Estimated by a model fitted to DFT

{"compound": "carborundum", "space_group": "P63mc", "system": "vacancy-mediated Nb diffusion on the Si sublattice, 4H, q=-1", "method": "surrogate r2SCAN meta-GGA", "migration barrier [eV]": 4.49}
{"compound": "elemental silicon", "space_group": "Fd-3m", "system": "vacancy-mediated Zr diffusion on the Si sublattice, diamond-cubic, q=+2", "method": "ML-predicted HSE06 hybrid DFT", "migration barrier [eV]": 2.23}